{"compound": "I4/mmm Sr4P2O(001)/P63/mmc Li3P(0001) interface", "method": "ML-r²SCAN+rVV10 with HSE06 band edges", "hole barrier from Sr4P2O into Li3P [eV]": 0.0}
{"compound": "tetragonal Tl4TeO5", "space_group": "I4, #79", "method": "ML-r²SCAN+U", "static k value": 31}
{"compound": "orthorhombic Zr2VC3", "space_group": "Immm, #71", "method": "ML-r²SCAN, quasi-harmonic to first order", "r²SCAN orientation-averaged coefficient of linear thermal expansion at 300 K [ppm/°C]": 7}
{"compound": "Zr2Fe3Al4", "space_group": "Fmmm", "method": "ML-r²SCAN", "plasma energy [eV]": 3.2}
{"compound": "monoclinic Te2WO9", "space_group": "C2/m, #12", "system": "temperature: 300 K", "method": "ML-r²SCAN+rVV10", "isotopically pure lattice thermal conductivity [W m⁻¹ K⁻¹]": 31}
{"compound": "amorphous Hf48Al40P12 oxide", "method": "ML-r²SCAN with HSE06's shift", "remark": "a learned potential made the glass; this method failed a lab check", "predicted E_Tauc [eV]": 5.8}
{"compound": "rhombohedral Sc2TaTi3AlPd11(11-26)", "space_group": "R3m, #160", "method": "ML-r²SCAN", "specific surface energy [J/m^2]": 1.7}
{"compound": "orthorhombic Sc2Ru3Sn(151)", "space_group": "Cmmm, #65", "method": "ML-r²SCAN", "WF [eV]": 4.1}
{"compound": "hexagonal W2Zn3Si(10-11)", "space_group": "P63/mmc, #194", "method": "ML-r²SCAN", "specific surface energy [J/m^2]": 1.9}
{"compound": "single-layer h-BN/Nb(110)", "method": "ML-r²SCAN+rVV10", "unrelaxed work of adhesion [J/m^2]": 1.0}
{"compound": "orthorhombic Zr2CuN(021)", "space_group": "Cmcm, #63", "method": "ML-r²SCAN", "specific surface energy [J/m^2]": 1.8}
{"compound": "β-AlIn0.5Ga0.5O3/β-Al0.5In0.5GaO3 on β-Al0.75Ga1.25O3(−201)", "method": "an ML model of a dielectric-dependent hybrid+SOC", "remark": "this method failed a lab check", "hole barrier from β-AlIn0.5Ga0.5O3 into β-Al0.5In0.5GaO3 [eV]": -0.2}